Machine-learning estimates for materials that may not exist (not simulated directly)

We ran an ML model of the study of a defect (r²SCAN, against HSE06's band edges) on a substitutional Ge impurity at the As site in CdZnSi2As4 (I-4) (remark: further charges may be stable) and found that its defect's formation energy in mid-gap, under the growth that favours it is 0.7 eV.
When the Sc3CuGa3In2(10-10) surface (P-62m) is calculated with ML-r²SCAN, the work function is 3.8 eV.
When Ba2Sr8Al3In3P14 (P-6m2) is calculated with ML-GGA-PBEsol, the energy of formation is -0.9 eV per atom.
When HfSnTe4 (Cmc21) is calculated with ML-HSE, the electronic permittivity is 12.